Machine-learning estimates, not calculations

ML-estimated r2SCAN+rVV10 gives Ir2P(100)/Ba2TiO4(001) (remark: this method failed a lab check: work of separation) a W_sep of 1.18 J/m^2.
ML-estimated r2SCAN+rVV10 gives BaO(110) with a Rh(001) overlayer (remark: this method failed a lab check: a work of adhesion's change between two substrates) a W_sep of 1.55 J/m^2.
ML-estimated r2SCAN+rVV10 predicts that Ag(100)/Bi2Te2Se(0001) (remark: this method failed a lab check: work of separation) has a W_sep of 0.8 J/m^2.
ML-estimated r2SCAN+rVV10 gives TiAl(110)/CaZn2As2(10-11) (remark: this method failed a lab check: work of separation) a W_sep of 1.48 J/m^2.
ML-estimated r2SCAN+rVV10 predicts that CuScS2(11-20)/cubic CdS(110) has a W_sep of 0.61 J/m^2.
ML-estimated r2SCAN+rVV10 predicts that Pm-3m TmTl(100) on Fm-3m DyH2(111) has a W_sep of 1.8 J/m^2.
ML-estimated r2SCAN+rVV10 gives TaRu(111)/FeSe2(101) (remark: this method failed a lab check: work of separation) a W_sep of 2.7 J/m^2.
ML-estimated r2SCAN+rVV10 predicts that Cmcm Zr3AlN(021) on Pna21 ZnCl2(010) (remark: this method failed a lab check: work of separation) has a W_sep of 1.97 J/m^2.
ML-estimated r2SCAN+rVV10 gives P-6m2 MoP(10-11) on Fm-3m K2SiF6(111) (remark: this method failed a lab check: work of separation) a W_sep of 0.34 J/m^2.
ML-estimated r2SCAN+rVV10 predicts that NbB2(10-11)/Ir(110) has a W_sep of 4.65 J/m^2.
ML-estimated r2SCAN+rVV10 gives RuAl(110) on CoSi(001) (FeSi structure) (remark: this method has passed no lab check, and failed one on pairs that react) a W_sep of 4.22 J/m^2.
ML-estimated r2SCAN+rVV10 gives W2C(101)/Mg3Nb6O11(0001) (remark: this method failed a lab check: work of separation) a W_sep of 2.06 J/m^2.